Machine-learning estimates, not calculations

At the surrogate r²SCAN+rVV10 level, ZrGeTe4(010) deposited on CaZrO3(100) shows a work of separation per unit area of 0.4 J m-2.
According to surrogate r²SCAN+rVV10, Ag2BaGeS4(100) deposited on CdAs2(100) has a work of separation per unit area of 0.6 J m-2.
At the surrogate r²SCAN+rVV10 level, Cr2AlC(0001) deposited on NbSi2(0001) shows a work of separation per unit area of 5.5 J m-2.
According to surrogate r²SCAN+rVV10, MoC(10-10) deposited on NbRh3(111) has a work of separation per unit area of 5.3 J m-2.
At the surrogate r²SCAN+rVV10 level, TiH2(112) deposited on BaAgP(0001) (remark: this method failed a lab check: work of separation) shows a work of separation per unit area of 0.7 J m-2.
At the surrogate r²SCAN+rVV10 level, P4/mmm SrNb4O6(001) on P4/nmm TaMoN(001) shows a work of separation per unit area of 2.5 J m-2.
At the surrogate r²SCAN+rVV10 level, TaC(100) deposited on Ru(10-10) shows a work of separation per unit area of 3.5 J m-2.
At the surrogate r²SCAN+rVV10 level, Ru(10-11) deposited on B(10-11) (remark: this method failed a lab check: work of separation) shows a work of separation per unit area of 4.5 J m-2.
According to surrogate r²SCAN+rVV10, cubic C(110) deposited on Cu3TaS4(110) has a work of separation per unit area of 1 J m-2.
At the surrogate r²SCAN+rVV10 level, TiAl(101) deposited on K2SO4(100) (remark: this method failed a lab check: work of separation) shows a work of separation per unit area of 0.7 J m-2.
According to surrogate r²SCAN+rVV10, HfTe2(0001) deposited on RuGe(100) (remark: this method failed a lab check: work of separation) has a work of separation per unit area of 0.9 J m-2.
According to surrogate r²SCAN+rVV10, TaC(100) deposited on CsBr(110) (remark: this method failed a lab check: work of separation) has a work of separation per unit area of 0.5 J m-2.